Calculated results with some random noise added

We ran approximate HSE06 on Ca on Al's site next to Si on Al's site in α-Al2O3 and found that its ε(+2/+1) referenced to the valence band edge is 0.07 eV.
When Sr on the Hf sublattice and one Cu atom in an interstitial position side by side in monoclinic HfO2 is calculated with approximate HSE06 (remark: the host may rearrange around Sr_Hf(0)), the stabilization energy of the pair in Sr_Hf(0) + Cu_i(+2) → Sr_Hf–Cu_i(+2) is 0.46 eV.
When Si replacing a C atom beside S substituting for C in 4H-SiC (P63mc) is calculated with approximate HSE06, the binding energy (positive if they attract) (S_C(+1) + Si_C(0) → S_C–Si_C(+1)) is 0.47 eV.
We ran approximate HSE06 on a vacancy left by a missing O atom as a nearest neighbour of one Sr atom in place of a host Hf atom in Hf0.5Zr0.5O2 in hafnia's polar orthorhombic form, with Hf and Zr in alternate (001) planes (remark: the host may rearrange around Sr_Hf–v_O(+2)) and found that its binding energy of the pair in charge state +2 is 1.07 eV.